# ML estimates for known or invented materials (not simulated directly)

Calculations on interstitial Ga diffusion in ZnGa2SiSe4 [Pmn2_1, No. 31] (ion charge: 1, path: the easiest) with ML-r2SCAN on a learned potential's paths yield a migration energy ΔEm of 0.53 eV. Calculations on S migration by the vacancy mechanism in TiVS3 [R-3] (charge: -2, path: the easiest) with ML-HSE06 on a learned potential's paths yield a migration energy ΔEm of 1.27 eV. Calculations on interstitial N diffusion in TiThN2 [Pnma, No. 62] (path: the easiest) with ML-r2SCAN on a learned potential's paths yield a migration energy ΔEm of 1.07 eV. With ML-r2SCAN on a learned potential's paths, we obtain for vacancy-mediated Mg self-diffusion in Zn2V2MgSm2O10 [P-1, No. 2] (ion charge: 2, path: the easiest) a migration energy ΔEm of 2.10 eV. With ML-r2SCAN on a learned potential's paths, we obtain for interstitial O diffusion in ordered Sn1.5Ge0.5SeO4 [Cm, No. 8] (path: the easiest) a migration energy ΔEm of 0.95 eV. Calculations on vacancy-mediated Si self-diffusion in BeSiAsP [Pmm2, No. 25] (ion charge: 3, path: the easiest) with ML-HSE06 on a learned potential's paths yield a migration energy ΔEm of 1.79 eV. With ML-r2SCAN on a learned potential's paths, we obtain for interstitial Ca diffusion in RhSmCa3O6 [R-3c, No. 167] (ion charge: 2, path: the easiest) a migration energy ΔEm of 0.31 eV. Calculations on interstitial Se diffusion in In9Cd7Zn7As9Se14 [R3m, No. 160] (path: the easiest) with ML-r2SCAN+rVV10 on a learned potential's paths yield a migration energy ΔEm of 0.60 eV. Calculations on interstitial O diffusion in HfGe4O10 [Pbcn, No. 60] (path: the easiest) with ML-r2SCAN+U on a learned potential's paths yield a migration energy ΔEm of 0.78 eV. Calculations on vacancy-mediated Sr self-diffusion in ordered SrZr0.5Ti0.5O3 [Fm-3m, No. 225] (ion charge: 2, path: the easiest) with ML-HSE06 on a learned potential's paths yield a migration energy ΔEm of 3.69 eV. Calculations on vacancy-mediated La self-diffusion in ordered Rb0.5Li0.5LaS2 [Cmcm, No. 63] (ion charge: 1, path: the easiest) with ML-r2SCAN+rVV10 on a learned potential's paths yield a migration energy ΔEm of 1.58 eV. With ML-r2SCAN on a learned potential's paths, we obtain for interstitial Si diffusion in Ge2HgSi3 [P6_3/mmc, No. 194] (path: the easiest) a migration energy ΔEm of 0.50 eV. With ML-r2SCAN on a learned potential's paths, we obtain for Ga migration by the interstitial mechanism in GaPd [P63/mmc] (path: the easiest) a migration energy ΔEm of 0.42 eV. With ML-HSE06 on a learned potential's paths, we obtain for Ti migration by the vacancy mechanism in Ti3V2O11 [C2/c] (charge: 3, path: the easiest) a migration energy ΔEm of 1.85 eV. Calculations on interstitial Ca diffusion in Ru2CaO6 [P-31m, No. 162] (ion charge: 2, path: the easiest) with ML-r2SCAN on a learned potential's paths yield a migration energy ΔEm of 1.07 eV. With ML-r2SCAN on a learned potential's paths, we obtain for interstitial In diffusion in In2Mg [P6_3/mmc, No. 194] (path: the easiest) a migration energy ΔEm of 0.12 eV. Calculations on vacancy-mediated Y self-diffusion in NbYO4 [P2/c, No. 13] (ion charge: 3, path: the easiest) with ML-r2SCAN on a learned potential's paths yield a migration energy ΔEm of 2.62 eV. With ML-HSE06 on a learned potential's paths, we obtain for vacancy-mediated Hg self-diffusion in Hg3Sb2O8 [Cmce, No. 64] (ion charge: 2, path: the easiest) a migration energy ΔEm of 0.96 eV. Calculations on interstitial O diffusion in KSnC2O4F [P2_1/c, No. 14] (ion charge: 1, path: the easiest) with ML-HSE06 on a learned potential's paths yield a migration energy ΔEm of 0.54 eV. Calculations on P migration by the interstitial mechanism in CaMgBe4P4 [P2/m] (path: the easiest) with ML-HSE06 on a learned potential's paths yield a migration energy ΔEm of 0.76 eV. With ML-HSE06 on a learned potential's paths, we obtain for vacancy-mediated K self-diffusion in MnK2Cl4 [P4/mmm, No. 123] (ion charge: 1, path: the easiest) a migration energy ΔEm of 0.30 eV. With ML-HSE06 on a learned potential's paths, we obtain for O migration by the vacancy mechanism in CdSbO2F [P21/m] (charge: 2, path: the easiest) a migration energy ΔEm of 0.54 eV. With ML-HSE06 on a learned potential's paths, we obtain for vacancy-mediated Zn self-diffusion in ZnGeO3 [R-3, No. 148] (ion charge: 2, path: the easiest) a migration energy ΔEm of 0.70 eV. With ML-r2SCAN on a learned potential's paths, we obtain for interstitial O diffusion in MnZrO4 [I-4m2, No. 119] (path: the easiest) a migration energy ΔEm of 1.04 eV. With ML-r2SCAN on a learned potential's paths, we obtain for vacancy-mediated Mg self-diffusion in MgSb4 [P2_1/c, No. 14] (ion charge: 2, path: the easiest) a migration energy ΔEm of 1.45 eV. Calculations on vacancy-mediated Cd self-diffusion in Cd13Na [Fm-3c, No. 226] (path: the easiest) with ML-r2SCAN on a learned potential's paths yield a migration energy ΔEm of 0.34 eV. With ML-HSE06 on a learned potential's paths, we obtain for interstitial Li diffusion in W2TaLiON4 [P-6c2, No. 188] (ion charge: 2, path: the easiest) a migration energy ΔEm of 0.80 eV. With ML-r2SCAN on a learned potential's paths, we obtain for vacancy-mediated O self-diffusion in Cu5ZnMn2UO10 [R3, No. 146] (ion charge: -2, path: the easiest) a migration energy ΔEm of 0.63 eV. Calculations on interstitial Ga diffusion in Ga5V4 [I4/mmm, No. 139] (path: the easiest) with ML-r2SCAN on a learned potential's paths yield a migration energy ΔEm of 0.29 eV. Calculations on Be migration by the vacancy mechanism in ScBe2 [R-3c] (path: the easiest) with ML-r2SCAN on a learned potential's paths yield a migration energy ΔEm of 0.95 eV. Calculations on N migration by the vacancy mechanism in C9H10N4O2S [P-1] (charge: 1, path: the easiest) with ML-HSE06 on a learned potential's paths yield a migration energy ΔEm of 0.99 eV. Calculations on vacancy-mediated Sr self-diffusion in Ru2Sr3O7 [Cmc2_1, No. 36] (path: the easiest) with ML-r2SCAN on a learned potential's paths yield a migration energy ΔEm of 1.36 eV.